Machine-learning estimates, not calculations

Calculations on diffusion of the Te$_\text{O}$-V$_\text{O}$ complex in wurtzite zinc oxide [P6$_3$mc] (+2 charge state) with ML-estimated HSE06 yield a migration barrier of 2.09 eV.
Calculations on Ta migration by the interstitial mechanism in InGaZnO4 [P2/m] (ordered crystalline, charge +3) with ML-estimated HSE06 yield a migration barrier of 1.16 eV.
With ML-estimated r2SCAN, we obtain for Ni diffusing interstitially in ordered zinc-blende Si$_{0.5}$Ge$_{0.5}$ [F-43m] (+1 charge state) a migration barrier of 0.31 eV.
Calculations on Ta diffusing interstitially in θ-alumina [C2/m] (+3 charge state) with ML-estimated r2SCAN yield a migration barrier of 1.75 eV.
With ML-estimated r2SCAN, we obtain for Si diffusing interstitially in zinc-blende gallium antimonide [F-43m] (neutral) a migration barrier of 0.58 eV.
With ML-predicted HSE06, we obtain for Co diffusing interstitially in zinc-blende ZnSe [F-43m] (+1 charge state) a migration barrier of 0.41 eV.
Calculations on W migration by the interstitial mechanism in CdTe [F-43m] (zinc-blende, charge +2) with surrogate HSE06 yield a migration barrier of 0.87 eV.
Calculations on Si migration by the interstitial mechanism in GaN [P63mc] (wurtzite, charge 0) with ML-predicted HSE06 yield a migration barrier of 1.16 eV.
Calculations on Ba migration by the vacancy mechanism in TiN [Fm-3m] (rock-salt, on N's site, paired with a vacancy of N) with surrogate r2SCAN yield a migration barrier of 3.67 eV.
Calculations on diffusion of the Cu$_\text{Sc}$-V$_\text{Sc}$ complex in bixbyite scandium oxide [Ia-3] (-4 charge state) with surrogate HSE06 yield a migration barrier of 2.22 eV.
Calculations on Pd diffusing interstitially in β-gallium oxide [C2/m] (+1 charge state) with estimated r2SCAN yield a migration barrier of 0.23 eV.
With estimated r2SCAN, we obtain for Mg migration by the interstitial mechanism in ZnTe [F-43m] (zinc-blende, charge +2) a migration barrier of 0.65 eV.
With ML-predicted r2SCAN, we obtain for Ge migration by the interstitial mechanism in GaAs [F-43m] (zinc-blende, charge -2) a migration barrier of 0.93 eV.
Calculations on diffusion of the Ta$_\text{Be}$-V$_\text{Be}$ complex in wurtzite beryllium oxide [P6$_3$mc] (+1 charge state) with ML-estimated r2SCAN yield a migration barrier of 2.61 eV.
Calculations on Br diffusing interstitially in monoclinic hafnium oxide [P2$_1$/c] (+3 charge state) with ML-estimated r2SCAN yield a migration barrier of 2.4 eV.
Calculations on In migration by the interstitial mechanism in SnO [P4/nmm] (tetragonal, charge +1) with ML-predicted HSE06 yield a migration barrier of 0.66 eV.